# Learned estimates of DFT results for known or invented materials (not calculations)

[ML-r2SCAN meta-GGA] Mo6S8Tm (No. 148): E_f = -1.1 eV per atom
[ML-r2SCAN+rVV10] Br6InSb(11-1) surface (No. 5): valence band maximum below the vacuum level = 6.8 eV